Source of all values: a machine-learned model estimating the named method's output, not calculations or measurements. Some random noise has been added.

With the ML-estimated HSE06 functional, the association energy (energy released on pairing, with all species neutral) for a complex of a single Sb atom replacing N and substitutional Cl on the N site at nearest-neighbour separation in wurtzite AlN works out to 0.10 eV.
In the case of an empty F lattice site directly beside the Ge_Ca substitutional defect in fluorite CaF2 (remark: all defects neutral), the defect-pair binding energy from ML-estimated HSE06 is about 0.83 eV.
Modelling a complex of one Au atom in place of a host W atom and the Cu adatom at nearest-neighbour separation in monolayer WS2 (remark: all defects neutral) with ML-estimated HSE06, one finds that the pairwise binding energy is 2.76 eV.
Applied to the Sr_B substitutional defect and the C_i defect on neighbouring sites in bulk hexagonal BN, ML-estimated HSE06 gives the neutral-state binding energy as 4.6 eV.
[ML-estimated HSE06] The pair binding strength (energy by which the neutral pair lies below its separate neutral constituents) for a complex of substitutional Si on the Ge site and the N-on-O substitution at nearest-neighbour separation in rutile GeO2 is -0.2 eV.
Note on the nearest-neighbour pair of substitutional Mo on the W site and the S monovacancy in bulk 2H-WS2 (remark: all defects neutral): pairwise binding energy with ML-estimated HSE06 is about 0.1 eV.
ML-estimated HSE06 | the first-neighbour pair formed by substitutional Si on the O site and S occupying one O site in rhombohedral LaAlO3 | binding energy (neutral pair relative to its separate neutral parts, positive if bound) | 0.5 eV
The ML-estimated HSE06 prediction for the defect binding energy (pair and separate parts all uncharged, positive means bound) of a defect pair in bulk hexagonal BN with Ca substituting for B next to an interstitial Fe atom is 6.2 eV.
In ML-estimated HSE06, the defect-pair binding energy (all species neutral, positive for attraction) associated with the O_S substitutional defect in the first coordination shell of one Zn atom adsorbed on the sheet in monolayer MoS2 is about 1.3 eV.
Note on a single Ca atom replacing Te next to a single Sb atom replacing Mo in monolayer MoTe2: binding energy (energy released when two neutral defects form a neutral pair) with ML-estimated HSE06 is 2.0 eV.
For Co at an interstitial site and Cr occupying one La site side by side in hexagonal La2O3, the association energy (energy released on pairing, with all species neutral) at the ML-estimated HSE06 level of theory is 2.5 eV.
The short answer is that the ML-estimated HSE06 pair binding energy (neutral charge states, negative if unbound) for one Ga atom in place of a host Sc atom and an interstitial Cu atom side by side in bixbyite Sc2O3 is 1.5 eV.
In the ML-estimated HSE06 description of the first-neighbour pair formed by the Pd_i defect and an empty Si lattice site in SiO2 (P3221), the pair binding energy (neutral charge states, negative if unbound) is 7.6 eV.
Turning to a pair of adjacent defects in anatase TiO2 comprising Ru occupying one Ti site and the Zr-on-Ti substitution, the ML-estimated HSE06 defect-pair binding energy (all species neutral, positive for attraction) amounts to 0.5 eV.
Within the ML-estimated HSE06 approximation, the defect-pair binding energy (all species neutral, positive for attraction) for the As_O substitutional defect as a nearest neighbour of C occupying one Hf site in HfO2 (Pca21) takes the value 2.5 eV.
We consider interstitial Ni and one As atom in place of a host Te atom on neighbouring sites in zinc-blende CdTe (remark: all defects neutral), for which the ML-estimated HSE06 pair binding energy is 1.3 eV.
